README: all listed values are machine-learned estimates of what the stated method would give and should not be cited as calculations or measurements. Some random noise has been added.

The ML-r2SCAN number for the segregation energy of C on the Si sublattice at the Ga (α-gallium)/SiGe(110) interface (remark: an idealized interface) is -1.1 eV.
Note on one Cu atom in place of a host In atom directly beside a single Nb interstitial in bixbyite In2O3: binding energy (energy released when two neutral defects form a neutral pair) with ML-HSE06 is 5.55 eV.
ML-HSE06 | Ba at a site normally held by Al immediately neighbouring Si on the N sublattice in wurtzite AlN | neutral complex binding energy | 2.9 eV
Result for an interface holding F at a coverage of 2.17 ML between Ba(110) and B-ended aluminium diboride-type VB2(0001) (remark: not checked against measurements), ML-r2SCAN level, relaxed work of separation (cost per unit area of detaching the film, with the impurity on the more favourable face): about 2.5 J/m2.
This section concerns an interface between amorphous AlO1.29N0.14 and Si(001) containing a single N interstitial (remark: an idealized interface; a learned potential made the glass), whose segregation energy per dopant atom in ML-r2SCAN is -1.6 eV.
The table lists the ML-r2SCAN relaxed film-substrate work of separation for TiN(001) on C-ended W2C(110) (ζ-Fe2N structure) with N at 0.39 monolayer coverage trapped beneath the film (remark: not checked against measurements) as about 1.2 J/m2.
According to ML-HSE06, the pairwise binding energy for the 1NN complex of Sc at a site normally held by Al with Mg substituting for Al in Al2O3 (C2/m) (remark: all defects neutral) equals 1.1 eV.
For an interstitial Pt atom at the PdSn4 (relaxed from COD 1536196)/Si(110) interface (remark: an idealized interface), we find the ML-r2SCAN minimum segregation energy (interface minus semiconductor interior, at the most favourable site) to be -1.7 eV.
The ML-r2SCAN prediction for the interface segregation energy of interstitial Na located at the Si(110)/HfN boundary (remark: an idealized interface) is -0.23 eV.
Going by ML-HSE06, the pair binding strength (energy by which the neutral pair lies below its separate neutral constituents) for an adsorbed F atom directly beside an added Zr atom on top of the layer in monolayer WS2 should be 5.3 eV.
ML-r2SCAN work of separation for a film of Au(111) on C40-type VSi2(0001) with B at 13.2 atoms per nm² at the interface (remark: not checked against measurements): 1.9 J/m2.
This section concerns Ag(111) bonded to molybdenum disilicide-type WSi2(001) with Cl at a dose of 1.3e15 cm^-2 in between (remark: not checked against measurements), whose relaxed work of separation (impurity left on the energetically preferred surface) in ML-r2SCAN is about 1.4 J/m².
